ML-r2SCAN predicts that KMn6O12 in F222 has an energy change from FM to the most stable non-FM ordering of -26 meV per magnetic atom.